# Learned estimates of DFT results for known or invented materials (not calculations)

With ML-r2SCAN, we obtain for BaAl2ZnO5 (I4/mcm) (calculated at 300 K) a median speed of heat-carrying phonons of 2.90 km s⁻¹.

Calculations on Sr6TbSc(CO3)6 (R-3) (calculated at 300 K) with ML-r2SCAN yield a median speed of heat-carrying phonons of 2.65 km s⁻¹.

With ML-r²SCAN+U, we obtain for NiPtCl6 (R-3) (calculated at 300 K) a median speed of heat-carrying phonons of 2.07 km s⁻¹.

With ML-r²SCAN+U, we obtain for CaMnCo2O4 (P2_1/m) (calculated at 300 K) a median speed of heat-carrying phonons of 3.34 km s⁻¹.

With ML-r2SCAN, we obtain for Zr3MoN6 (R3) (calculated at 300 K) a median speed of heat-carrying phonons of 3.71 km s⁻¹.

With ML-r²SCAN+U, we obtain for MnSnTeO6 (P-31c) (calculated at 300 K) a median speed of heat-carrying phonons of 2.94 km s⁻¹.

With ML-r2SCAN, we obtain for Sr(AsF6)F (P-1) (calculated at 300 K) a median speed of heat-carrying phonons of 1.88 km s⁻¹.

With ML-r²SCAN+rVV10, we obtain for BiScTe2S (R3m) (calculated at 300 K) a median speed of heat-carrying phonons of 1.58 km s⁻¹.

With ML-r²SCAN+rVV10, we obtain for SeCaAs2 (Pmn2_1) (calculated at 300 K) a median speed of heat-carrying phonons of 1.90 km s⁻¹.

With ML-r2SCAN, we obtain for LiBa4Si4N8F (P4nc) (calculated at 300 K) a median speed of heat-carrying phonons of 2.96 km s⁻¹.

With ML-r²SCAN+rVV10, we obtain for RbAcS2 (P63/mmc) (at 300 K) a median speed of heat-carrying phonons of 1.78 km s⁻¹.

Calculations on TiSn4O10 (P-42_1m) (calculated at 300 K) with ML-r2SCAN yield a median speed of heat-carrying phonons of 3.57 km s⁻¹.

Calculations on Sr5TeSe4 (I4/m) (calculated at 300 K) with ML-r²SCAN+rVV10 yield a median speed of heat-carrying phonons of 2.00 km s⁻¹.

Calculations on PbYbF5 (C2/c) (at 300 K) with ML-r2SCAN yield a median speed of heat-carrying phonons of 1.78 km s⁻¹.

Calculations on Sc2CdS4 (Fd-3m) (calculated at 300 K) with ML-r2SCAN yield a median speed of heat-carrying phonons of 2.61 km s⁻¹.

With ML-r2SCAN, we obtain for MgCd7Te8 (F-43m) (calculated at 300 K) a median speed of heat-carrying phonons of 1.59 km s⁻¹.

Calculations on AuLa3O6 (P-1) (calculated at 300 K) with ML-r2SCAN yield a median speed of heat-carrying phonons of 2.54 km s⁻¹.

Calculations on Se2Rb2ZnBi2 (P1) (at 300 K) with ML-r²SCAN+rVV10 yield a median speed of heat-carrying phonons of 1.148 km s⁻¹.

With ML-r2SCAN, we obtain for Sr2V2GePtRhO10 (P-1) (calculated at 300 K) a median speed of heat-carrying phonons of 2.67 km s⁻¹.

With ML-r²SCAN+U+rVV10, we obtain for W6AsF17 (C2) (at 300 K) a median speed of heat-carrying phonons of 1.73 km s⁻¹.

Calculations on Sr2LaGaS5 (Cmc2_1) (calculated at 300 K) with ML-r2SCAN yield a median speed of heat-carrying phonons of 2.06 km s⁻¹.

With ML-r2SCAN, we obtain for strontium vanadate chlorapatite (Sr5V3O12Cl) (calculated at 300 K) a median speed of heat-carrying phonons of 2.45 km s⁻¹.

Calculations on Ba3YPbCrO8 (Amm2) (calculated at 300 K) with ML-r²SCAN+U yield a median speed of heat-carrying phonons of 2.57 km s⁻¹.

Calculations on Al3GeSeS (R-3m) (calculated at 300 K) with ML-r2SCAN yield a median speed of heat-carrying phonons of 2.64 km s⁻¹.